Estimated by a model fitted to DFT

surrogate r2SCAN+rVV10 predicts that Sb2S3(100) (Pnma) covered by CuS2(100) (Pa-3) (remark: this method failed a lab check: work of separation) has a W_sep of 0.23 J m-2. surrogate r2SCAN+rVV10 predicts that P63/mmc LiNbO2(0001) on R-3m Sr3V2O8(0001) has a W_sep of 1.98 J m-2. surrogate r2SCAN+rVV10 gives KI(100) (Fm-3m) covered by C(100) (Fd-3m) a W_sep of 0.6 J m-2. surrogate r2SCAN+rVV10 predicts that BaSiN2(010) (Cmce) covered by Ca3PN(110) (Pm-3m) has a W_sep of 0.84 J m-2. surrogate r2SCAN+rVV10 gives MoS2(0001) (R3m) covered by SrAg5(0001) (P6/mmm) (remark: this method failed a lab check: work of separation) a W_sep of 0.91 J m-2. surrogate r2SCAN+rVV10 predicts that Ru(10-10) (P63/mmc) covered by ScPd3(100) (Pm-3m) has a W_sep of 4.42 J m-2. surrogate r2SCAN+rVV10 gives C(110) (Fd-3m) covered by ZnGeP2(110) (I-42d) a W_sep of 2.38 J m-2. surrogate r2SCAN+rVV10 gives the interface between Na(110) and Cu2O(111) (cuprite structure) (remark: this method failed a lab check: a work of adhesion's change between two substrates) a W_sep of 1.25 J m-2. surrogate r2SCAN+rVV10 predicts that La(0001) (P63/mmc) covered by SmRh(111) (Pm-3m) has a W_sep of 2.75 J m-2. surrogate r2SCAN+rVV10 gives LaRu2(111) (Fd-3m) covered by PrHg(111) (Pm-3m) a W_sep of 3.18 J m-2. surrogate r2SCAN+rVV10 predicts that BaMg2Bi2(0001) (P-3m1) covered by Nb2AlC(0001) (P63/mmc) (remark: this method failed a lab check: work of separation) has a W_sep of 2.15 J m-2. surrogate r2SCAN+rVV10 gives C2/c Al2Ge2O7(100) on Pnma SrCaSi(001) a W_sep of 2.39 J m-2. surrogate r2SCAN+rVV10 gives the interface between Au(001) and MgF2(101) (rutile structure) (remark: this method failed a lab check: a work of adhesion's change between two substrates) a W_sep of 0.47 J m-2. surrogate r2SCAN+rVV10 predicts that Fm-3m Ir(110) on P-4m2 AlGaAs2(112) [zincblende (110)] (remark: this method failed a lab check: work of separation) has a W_sep of 3.17 J m-2. surrogate r2SCAN+rVV10 predicts that CaMg2Bi2(0001) (P-3m1) covered by ZrIr3(100) (Pm-3m) (remark: this method failed a lab check: work of separation) has a W_sep of 2.9 J m-2. surrogate r2SCAN+rVV10 gives ZrB12(111) (Fm-3m) covered by Cu(110) (Fm-3m) a W_sep of 3.86 J m-2. surrogate r2SCAN+rVV10 gives SrIn2P2(10-10) (P63/mmc) covered by RbAu(110) (Pm-3m) a W_sep of 0.51 J m-2. surrogate r2SCAN+rVV10 gives HgCdO2(11-1) (C2/m) covered by Ni3B(010) (Pnma) (remark: this method failed a lab check: work of separation) a W_sep of 2.21 J m-2. surrogate r2SCAN+rVV10 predicts that P6/mmm YSi2(11-20) on Fm-3m Rb2PtCl6(111) (remark: this method failed a lab check: work of separation) has a W_sep of 0.58 J m-2. surrogate r2SCAN+rVV10 gives InVO4(010) (Cmcm) covered by Pd3Sn(110) (Pm-3m) (remark: this method failed a lab check: work of separation) a W_sep of 1.32 J m-2. surrogate r2SCAN+rVV10 predicts that P-3m1 CaMg2As2(0001) on R3m MoS2(0001) has a W_sep of 0.5 J m-2. surrogate r2SCAN+rVV10 predicts that Ir3Si4(100) (Pnma) covered by PtGe(001) (Pnma) has a W_sep of 3.46 J m-2. surrogate r2SCAN+rVV10 gives I4/mcm CoSn2(110) on P4/nmm BiOI(001) (remark: this method failed a lab check: work of separation) a W_sep of 0.32 J m-2. surrogate r2SCAN+rVV10 predicts that I4/m Ti5Se4(100) on Im-3m Fe(110) has a W_sep of 2.3 J m-2.